Q: What does ML-DFT-r2SCAN give for Mg1 Pt16 Ta1 (P6<sub>3</sub>/mmc, No. 194)?
A: The G-modulus is 68 GPa.

Task: estimate the ML-DFT-r2SCAN result for Al2 Be1 Se4 (Pnma, No. 62).
Answer: G-modulus 43.0 GPa